Estimated by a model fitted to DFT

| crystal | functional | remark | interfacial work of separation [J/m2] |
|---|---|---|---|
| TaN(10-11) (P-6m2)/rhombohedral SbI3(10-11) stack | ML-r2SCAN+rVV10 | this method failed a lab check: work of separation | 2.4 |
| body-centered cubic Ta(110)/tetragonal AlInP2(112) [zincblende (110)] stack | ML-r2SCAN+rVV10 | this method failed a lab check: work of separation | 2.79 |